1. CaMg2Al3AgO3 (space group Cmcm): ML-DFT-r2SCAN rms Fermi velocity 8 ×10⁵ m/s
2. NaNdTi2O6 (space group Pmc21), (010) surface: ML-DFT-r2SCAN tensile surface stress averaged over directions 1.0 N/m
3. Ba4Al4GaGeTe11 (space group C2/c): ML-DFT-HSE06 estimated band gap with spin-orbit coupling 1.7 eV
4. B6H4N2O3 (space group Cc): ML-r2SCAN+rVV10 universal anisotropy index 8